Estimates from a network trained on simulations for possibly hypothetical materials (not calculations):

| Formula | Method | Remark | Result |
|---|---|---|---|
| InGaAs (56.25% In)/AlPSb (43.75% Sb), strained to GaAs (001) | ML-HSE06 with spin–orbit coupling | this method failed a lab check | valence band lineup (In0.5625Ga0.4375As measured from AlP0.5625Sb0.4375) 0.20 eV |
| InAlP (93.75% In)/In0.25Al0.625Ga0.125As0.375Sb0.625, strained to In0.75Al0.25As (001) | ML-HSE06 with spin–orbit coupling | this method failed a lab check | valence band lineup (In0.9375Al0.0625P measured from In0.25Al0.625Ga0.125As0.375Sb0.625) -0.64 eV |